Throughout this document, values are a machine-learned model's estimates of what the named functional would produce, not calculations or measurements. Some random noise has been added.

Turning to a vacant site bordered by one N in substitutional positions in diamond-cubic Ge (Fd-3m) after capturing a single B interstitial, the surrogate HSE attachment energy (one extra neutral interstitial joining a neutral cluster, positive if bound) amounts to 4.3 eV.
The surrogate HSE functional places the capture energy (drop in energy on adding one neutral interstitial to the neutral cluster) for the defect in Si made by adding interstitial O to the vacancy-centred Zn2V cluster at 2.3 eV.
The table lists the surrogate HSE full dissociation energy (cost of separating the cluster into a vacancy and individual dopants, all neutral) for a monovacancy with one Te and one Ge substituted in its first shell in diamond cubic silicon (Fd-3m, cubic) as 3.5 eV.
We consider N on Si's site next to Zn on Si's site in zinc-blende SiGe (F-43m, an ordered alloy), for which the surrogate HSE pairing energy for neutral pair from neutral constituents (positive means attraction) is 1.46 eV.
The table lists the surrogate HSE binding energy for neutral defects (positive = bound) for N on Si's site next to Zr on Si's site in diamond cubic Si (Fd-3m) as 2.4 eV.
The surrogate HSE prediction for the total complex binding energy (summed formation energies of the neutral constituents minus that of the neutral cluster) of the vacancy-dopant cluster BiCV in Ge (germanium) is about 2.11 eV.
Note on the defect in diamond cubic Si made by adding a single Hf interstitial to the P3V complex: interstitial detachment energy (cost of moving the added interstitial far from the cluster, all species neutral) with surrogate HSE is about 3.5 eV.
